Estimated by a model fitted to DFT

| formula | functional | remark | W_sep [J/m^2] |
|---|---|---|---|
| Fm-3m Cu(111) on Pm-3m YbIn(100) | ML-predicted r2SCAN+rVV10 | - | 2.5 |
| Ta-terminated Ta2N(0001) covered by Sr(001) | ML-predicted r2SCAN+rVV10 | this method has passed no lab check, and failed one on pairs that react | 1.8 |
| NdHg(111) on rhombohedral LaAlO3(0001) | ML-predicted r2SCAN+rVV10 | this method failed a lab check: work of separation | 1.4 |
| In(101) on CoAl2O4(111) | ML-predicted r2SCAN+rVV10 | this method failed a lab check: work of separation | 1.2 |
| YSi(010) on ZrSe3(001) | ML-predicted r2SCAN+rVV10 | this method failed a lab check: work of separation | 1.8 |
| CoPt(101) on BaHI(001) | ML-predicted r2SCAN+rVV10 | this method failed a lab check: work of separation | 0.8 |
| Nb5Si3(100) on body-centered cubic W(100) | ML-predicted r2SCAN+rVV10 | - | 5 |
| Nb2AlC(0001) on Mo2B(211) | ML-predicted r2SCAN+rVV10 | - | 5.5 |